Predictions of a model fitted to DFT

Calculations on hexagonal Pt16Ru15Ir3Y2 (space group P63mc) with ML-r2SCAN yield an ωp of 2.95 eV.

Calculations on trigonal Fe5MnGe3 (space group P-31m) with ML-r2SCAN yield an ωp of 3.75 eV.

With ML-r2SCAN, we obtain for Y2NiRh3Ag4 (space group P-4m2) an ωp of 3.29 eV.

Calculations on monoclinic Ti3Zr6YS10 (space group Cm) with ML-r2SCAN yield an ωp of 2.13 eV.

Calculations on tetragonal Ag3Zn3Mg10Sb4 (space group I4/m) with ML-r2SCAN+rVV10 yield an ωp of 3.72 eV.

With ML-r2SCAN, we obtain for tetragonal AlNi2Mg2 (space group I4/mmm) an ωp of 5.89 eV.

Calculations on tetragonal CrFe4 (space group I4/m) with ML-r2SCAN yield an ωp of 4.62 eV.

With ML-r2SCAN, we obtain for tetragonal ordered Sr1.5Ca0.5MgOsN6 (space group P4/mmm) an ωp of 2.11 eV.

With ML-r2SCAN, we obtain for tetragonal CuIr7Sr2 (space group P-4m2) an ωp of 3.16 eV.

Calculations on rhombohedral SnPb2In8 (space group R-3m) with ML-r2SCAN yield an ωp of 7.02 eV.

Calculations on monoclinic Cu2PdLa2 (space group C2/c) with ML-r2SCAN yield an ωp of 2.67 eV.

With ML-r2SCAN, we obtain for La3HoIn16Co2 (space group P4/mmm) an ωp of 3.59 eV.

With ML-r2SCAN, we obtain for tetragonal Au3Co (space group P4/mmm) an ωp of 5.60 eV.

With ML-r2SCAN, we obtain for trigonal La9V3Si12B6Os20 (space group P-3m1) an ωp of 1.94 eV.

Calculations on rhombohedral Co2Mg2Ho3Ge5 (space group R3m) with ML-r2SCAN yield an ωp of 2.16 eV.

With ML-r2SCAN, we obtain for orthorhombic FeNb6Ti (space group Amm2) an ωp of 4.51 eV.

Calculations on orthorhombic Ga3PtCa2 (space group Pmm2) with ML-r2SCAN yield an ωp of 4.76 eV.

Calculations on La2TiMn3 (space group P-3m1) with ML-r2SCAN+rVV10 yield an ωp of 2.80 eV.

With ML-r2SCAN, we obtain for cubic Ir6Hf2B (space group Fm-3m) an ωp of 4.39 eV.

With ML-r2SCAN, we obtain for orthorhombic CaLa11 (space group Pmm2) an ωp of 2.28 eV.

Calculations on monoclinic Ti5C3O2 (space group C2/m) with ML-r2SCAN yield an ωp of 4.17 eV.

Calculations on hexagonal GaAu2Ca (space group P63/mmc) with ML-r2SCAN yield an ωp of 5.95 eV.

Calculations on tetragonal In3Hf (space group I4/mmm) with ML-r2SCAN yield an ωp of 4.80 eV.

With ML-r2SCAN, we obtain for orthorhombic CuTaTi (space group Cmme) an ωp of 4.60 eV.

Calculations on CaYPt (space group P4/nmm) with ML-r2SCAN yield an ωp of 3.16 eV.

Calculations on monoclinic Al3Re4Sc2C3 (space group C2/c) with ML-r2SCAN yield an ωp of 2.37 eV.

Calculations on hexagonal Ag3Cu6La4Ca2 (space group P-6m2) with ML-r2SCAN yield an ωp of 3.19 eV.

Calculations on Rh3Zn5 (space group Cmmm) with ML-r2SCAN, from the Fermi surface yield an average Drude plasma frequency of 4.67 eV.

With ML-r2SCAN, we obtain for hexagonal Zr2GeB (space group P63/mmc) an ωp of 4.27 eV.

With ML-r2SCAN, we obtain for rhombohedral Cr2W3V2 (space group R-3m) an ωp of 5.21 eV.

With ML-r2SCAN, we obtain for orthorhombic ZnCuCa (space group Pnma) an ωp of 4.73 eV.

Calculations on MoPt2Si3 (space group Pmc21) with ML-r2SCAN yield an ωp of 3.47 eV.